Estimates for ideal, clean interfaces

Within estimated r²SCAN+rVV10, Cu(111)/Si-terminated Mo3Si(110) (A15 structure) (remark: this method has passed no lab check, and failed one on pairs that react) is found to have a work of separation of 3.1 J/m².

Within estimated r²SCAN+rVV10, Ce(001)/MoN(10−10) (δ-MoN structure) (remark: this method has passed no lab check, and failed one on pairs that react) is found to have a work of separation of 3.2 J/m².